Estimates from a network trained on simulations for real and hypothetical materials (not calculations):

| compound | space group | theory | remark | result |
|---|---|---|---|---|
| Ru(10-11) contact to 1L-GeSe | - | ML-r2SCAN+rVV10 with HSE06 band edges | this method failed a lab check | electron barrier 0.75 eV |
| Sr0.5Pb0.5Zr0.5Sn0.5O3/LaScO3 heterojunction grown on LaScO3(001) | - | an ML model of a dielectric-dependent hybrid with spin–orbit coupling | this method failed a lab check | hole barrier from the first layer into the second 0.60 eV |
| amorphous Pb-Sb (33 at.% Sb, balance Pb) | - | ML-r2SCAN+rVV10 | a learned potential made the glass | density 7.91 g/cm³ |
| cubic Hf2AlN | Fm-3 | ML-DFT (r2SCAN) | - | bulk modulus 161 GPa |
| amorphous HfO2 with a HfV overlayer, interfacial oxygen 7 nm⁻² | - | ML-DFT (r2SCAN) | a learned potential made the glass; this method failed a lab check | effective work function 3.54 eV |
| amorphous tantalum magnesium oxide (Ta0.6Mg0.4O1.9) | - | ML-r2SCAN+rVV10 | a learned potential made the glass | formation energy -3.05 eV/atom |
| NaNbO3/La0.5Y0.5LuO3 heterojunction grown on Ba0.5Sr0.5HfO3(001) | - | an ML model of a dielectric-dependent hybrid with spin–orbit coupling | this method failed a lab check | hole barrier from the first layer into the second 0.00 eV |
| triclinic Mn15O28 | P-1 | ML-hybrid DFT (HSE06) | - | predicted band gap 1.28 eV |